Compound; Symmetry; System; Method; Result
BeAs2O6; P42/mnm; temperature: 300; ML-r²SCAN; mean lattice thermal conductivity with one isotope of each element at 300 K by the Boltzmann equation in r2SCAN 35 W/(m K)
Mn2Y4Ge7O24; P63/m; 300 K; ML-r²SCAN; isotopically pure lattice thermal conductivity 3.4 W/(m K)